Surrogate-model predictions

zinc-blende silicon carbide, complex of substitutional N on the C site and substitutional Pt on the C site
functional: ML-estimated DFT-HSE06
remark: shallow levels aren't counted
transition level above valence band (0/-1): 1.81 eV